Output of a DFT surrogate for possibly hypothetical materials.

With ML-r2SCAN+rVV10, we obtain for Fr2SnBr6 (Fm-3m) a hole mass of 2.04 m_e.
With ML-r²SCAN, we obtain for the (201) face of NbSi (Pnma) a surface energy of 1.62 J/m².
With ML-r2SCAN+rVV10, we obtain for P2O3 (P21/c) (temperature: 300) a mean lattice thermal conductivity with one isotope of each element at 300 K by the Boltzmann equation in r2SCAN of 2.94 W/(m K).
With ML-HSE, we obtain for Rb2MoSe4 (Pnma) an estimated band gap of 1.67 eV.
Calculations on KNa4MgTeH7 (P-1) with ML-r²SCAN yield a shear modulus of 12.7 GPa.
With ML-HSE, we obtain for Nb<sub>2</sub>MnCo<sub>2</sub>NiO<sub>9</sub> (P-3) an estimated band gap of 3.30 eV.
With ML-r²SCAN, we obtain for Nb4MnRu3 (Pmmm) an estimated band gap of 0.00 eV.
Calculations on the P-3m1 Sb<sub>2</sub>Te(0001)/R-3c Al<sub>6</sub>Ge<sub>5</sub>(10-11) interface with ML-r2SCAN+rVV10 (remark: this method failed a lab check) yield a work of separation of 0.88 J/m².